Estimates for ideal, clean interfaces

cubic ThRh3(111)/rhombohedral BaTiO3(11-20)
functional: estimated r2SCAN+rVV10
remark: this method failed a lab check: work of separation
separation work: 1.46 J/m²

I-42m Cu2CdGeTe4(001) on Fm-3m PbS(100)
functional: estimated r2SCAN+rVV10
separation work: 0.54 J/m²

orthorhombic TiB(101)/rhombohedral TlSbTe2(0001)
functional: estimated r2SCAN+rVV10
remark: this method failed a lab check: work of separation
separation work: 2.26 J/m²

orthorhombic CoGe2(110)/cubic HoHg(100)
functional: estimated r2SCAN+rVV10
separation work: 3.27 J/m²

Fd-3m LaMg2(111) on Pnma BaCO3(001)
functional: estimated r2SCAN+rVV10
remark: this method failed a lab check: work of separation
separation work: 0.87 J/m²

cubic LaS(100)/cubic NaBr(100)
functional: estimated r2SCAN+rVV10
remark: this method failed a lab check: work of separation
separation work: 0.84 J/m²

hexagonal NbAu2(10-10)/tetragonal Hf2Ge(112)
functional: estimated r2SCAN+rVV10
separation work: 4.5 J/m²

cubic Co(100)/orthorhombic Pd7Se4(010)
functional: estimated r2SCAN+rVV10
separation work: 2.83 J/m²

cubic ErSb(100)/tetragonal CdSnAs2(100)
functional: estimated r2SCAN+rVV10
remark: this method failed a lab check: work of separation
separation work: 0.71 J/m²

rhombohedral Bi4Se3(0001)/tetragonal Ba4As2O(001)
functional: estimated r2SCAN+rVV10
remark: this method failed a lab check: work of separation
separation work: 0.57 J/m²

tetragonal MnPd(110)/orthorhombic BiF3(101)
functional: estimated r2SCAN+rVV10
remark: this method failed a lab check: work of separation
separation work: 1.19 J/m²

hexagonal Os(0001)/trigonal Se(10-10)
functional: estimated r2SCAN+rVV10
remark: this method failed a lab check: work of separation
separation work: 2.77 J/m²

cubic MgAg(110)/TaN(10-10) [P-62m]
functional: estimated r2SCAN+rVV10
separation work: 2.71 J/m²

rhombohedral Ni3Se2(01-12)/cubic NiMnSb(111)
functional: estimated r2SCAN+rVV10
separation work: 2.38 J/m²

tetragonal Nb5Te4(100)/cubic TbAs(100)
functional: estimated r2SCAN+rVV10
separation work: 0.39 J/m²

cubic CoAl(111)/orthorhombic CrB(010)
functional: estimated r2SCAN+rVV10
separation work: 4.68 J/m²